1. Pb(001) on Sn-ended CaSnO3(010) (orthorhombic perovskite structure): ML-r2SCAN+rVV10 with HSE06 band edges barrier height ΦBn 1.17 eV
2. Cu3Au(111) on top of SrO-ended SrTiO3(001) (cubic perovskite type): ML-r2SCAN+rVV10 with HSE06 band edges barrier height ΦBn 1.33 eV
3. K(110) on top of In2O3(0001) (corundum structure): ML-r2SCAN+rVV10 with HSE06 band edges barrier height ΦBn -0.74 eV
4. Sb(0001) on top of TiO2(001) (brookite structure): ML-r2SCAN+rVV10 with HSE06 band edges barrier height ΦBn 0.69 eV
5. Zn(0001) on BaO-ended BaSnO3(001) (cubic perovskite structure): ML-r2SCAN+rVV10 with HSE06 band edges barrier height ΦBn -0.26 eV
6. Bi(0001) on top of SiO2(100) (rutile structure): ML-r2SCAN+rVV10 with HSE06 band edges barrier height ΦBn 2.01 eV
7. Zn(0001) on top of HfO2(100) (polar orthorhombic hafnia structure): ML-r2SCAN+rVV10 with HSE06 band edges barrier height ΦBn 1.45 eV
8. Zr(0001) on top of LiYF4(112) (scheelite type): ML-r2SCAN+rVV10 with HSE06 band edges barrier height ΦBn 3.19 eV
9. Al3Sc(111) on top of YF3(010) (β-YF3 type): ML-r2SCAN+rVV10 with HSE06 band edges barrier height ΦBn 3.18 eV
10. Sn(100) on YF3(010) (β-YF3 structure): ML-r2SCAN+rVV10 with HSE06 band edges barrier height ΦBn 3.74 eV
11. Fe(110) on top of La2SiO5(−101) (X1 oxyorthosilicate type): ML-r2SCAN+rVV10 with HSE06 band edges barrier height ΦBn 2.41 eV
12. Zr(0001) on top of SiC(11−20) (4H structure): ML-r2SCAN+rVV10 with HSE06 band edges barrier height ΦBn 1.35 eV